Machine-learning estimates, not calculations

1. Zr3Si(100) deposited on Ba4Sb2O(001): ML-r²SCAN+rVV10 (remark: this method failed a lab check: work of separation) work of separation 1.5 J/m²
2. Ta2Ni(101) deposited on ZrTe5(010): ML-r²SCAN+rVV10 work of separation 2.3 J/m²